Approximate values from a learned model for materials that may not exist (not calculations)

1. C<sub>17</sub>H<sub>14</sub>O<sub>4</sub>S (space group No. 4): ML-HSE06 predicted energy gap 3.94 eV
2. C<sub>12</sub>H<sub>22</sub>N<sub>10</sub>O<sub>8</sub> (space group No. 2): ML-HSE06 predicted energy gap 4.25 eV
3. Sc<sub>2</sub>VO<sub>4</sub>(AsO<sub>4</sub>) (space group No. 119): ML-HSE06 predicted energy gap 4.73 eV
4. Tl<sub>8</sub>Mo<sub>3</sub>O<sub>20</sub>(SO<sub>4</sub>) (space group No. 1): ML-HSE06 predicted energy gap 2.07 eV
5. Y6MgTe3S2 (space group C2/m): ML-HSE06 predicted energy gap 0.00 eV
6. Pu4InN3O20 (space group Cc): ML-HSE06 predicted energy gap 3.21 eV
7. BeSiB<sub>2</sub> (space group No. 141): ML-HSE06 predicted energy gap 0.11 eV
8. Tl<sub>2</sub>GeO<sub>2</sub> (space group No. 2): ML-G0W0 with spin-orbit coupling predicted energy gap 1.31 eV
9. BeMoO<sub>4</sub> (space group No. 12): ML-HSE06 predicted energy gap 4.78 eV
10. TaVCSe<sub>2</sub> (space group No. 156): ML-HSE06 predicted energy gap 0.00 eV
11. ordered CuSiSb<sub>1.5</sub>P<sub>0.5</sub> (space group No. 5): ML-GW (G0W0@r2SCAN) predicted energy gap 0.38 eV
12. CsRbMgSn (space group No. 11): ML-HSE06 predicted energy gap 0.49 eV